crystal & symmetry & case & theory & result \\
\hline
Ca12Ag4Pd9Pt3 & P-62m & - & ML-r²SCAN & highest plasma frequency 3.5 eV \\
Ca₂NiRhAu & Imm2 & - & ML-r²SCAN & interband ε2 (1 eV) 26 \\
Ag3MgF7 & Cm & - & ML-r²SCAN & density 5.4 g/cm³ \\
AgGaSe₂ & P-4m2 & - & ML-r²SCAN & Young's modulus 46 GPa \\
W₇Co₄InGe₁₂ & P4mm & - & ML-r²SCAN & reflectance (633 nm) 52 % \\
CaSnN₂ & I-42d & - & ML-r²SCAN & electron Frohlich coupling 0.7 \\
Fe₁₀Ni₃Sb₃Te₆Pt₄ & P1 & - & ML-r2SCAN+rVV10 & mean sound speed 2.2 km/s \\
FeMn₂O₆ & P-1 & - & ML-r2SCAN+U shifted to the HSE06 gap & onset of direct absorption at 10 per μm 3.1 eV \\
Mg5Co2Ga12 & Cmmm & - & ML-r²SCAN & reflectance (633 nm) 64 % \\
Sr₄As₂S & I-42d & - & ML-r2SCAN+rVV10 and r2SCAN & electron Frohlich coupling 1.6 \\
Cr₂₈CuSi₇BiS₃₀ & Cc & - & ML-r2SCAN+rVV10 & Young's modulus 86 GPa \\
C₁₆H₁₄BN₆Co & P2₁ & - & ML-r2SCAN+rVV10 & elastic constant (C66) 7 GPa \\
ordered YCuSn₀.₅Si₀.₅ & P-6m2 & - & ML-r²SCAN & permittivity at 633 nm (ε2) 14 \\
Ba₂TaAl₁₁N₂O₁₈ & Cmcm & - & ML-r²SCAN & predicted gap slope with log volume -2.5 eV \\
MgPdPtSi₂ & P4/nmm & - & ML-r²SCAN & width of hyperbolic range 0.00 eV \\
Sc₆FeSi₂S₁₄ & P3 & - & ML-r2SCAN and HSE06 & largest longitudinal g 162 mV m/N \\
ZnNi₂IrO₆ & R3 & - & ML-r2SCAN+U & electron mass (along c) 2.1 m_e \\
NiAl(110) on Ga2O3(01−12) (corundum structure) & - & - & ML-r2SCAN+rVV10 & spacing 1.8 Å \\
Li₂CeCoO₄ & I-42m & - & ML-r2SCAN+U and HSE06 & strongest infrared line 393 cm-1 \\
Na₂MnPbBr₆ & R3 & - & ML-r2SCAN shifted to the HSE06 gap with spin–orbit coupling & refractive index at 589 nm 2.1 \\
Y₆Sr₂ON & Fm-3m & - & ML-r²SCAN & interband ε2 (5 eV) 3.4 \\
CsSnIO₆ & P6₃22 & - & ML-r²SCAN & electron polaron mass 1.1 m_e \\
KLiB12H12 & P21/c & - & ML-HSE06 & birefringence 0.02 \\
Sr₂CuFeSn₂O₆ & Pnc2 & - & ML-r2SCAN+U & distance to the next valence band of its spin 0.03 eV \\
CaCd₇Te₈ & F-43m & - & ML-r2SCAN+rVV10 and r2SCAN & electron polaron binding 10 meV \\
CdPt(BO₃)₂ & R-3 & at a temperature of 300 K & ML-r²SCAN & isochoric heat capacity 2.5 MJ/(m³ K) \\
BaTeSO₃ & R3 & - & ML-r²SCAN & hole density of states mass 8 m_e \\
GdSc₁₅O₂₄ & Fd-3m & - & ML-r2SCAN and HSE06 & highest polar longitudinal frequency 718 cm-1 \\
Na2CeO3 & Cmmm & - & ML-r2SCAN with spin–orbit coupling & conduction spin splitting coefficient α 0.000 eV Å \\
Cs₂MnP₂O₇ & Pnma & - & ML-r2SCAN+U & distance to the next conduction band of its spin 0.5 eV \\
Ca₂MgWO₆ & C2/m & - & ML-r2SCAN shifted to the HSE06 gap & refractive index at 589 nm 2.1 \\
BaCu₂Al₄Si & Pmm2 & - & ML-r²SCAN & interband ε2 (0.5 eV) 49 \\